Surrogate-model predictions

According to ML-estimated r2SCAN+rVV10, a barium hydride (100) (Pnma)/sodium chloride (100) (Fm-3m) junction has a work of separation W_sep of 0.69 J m-2.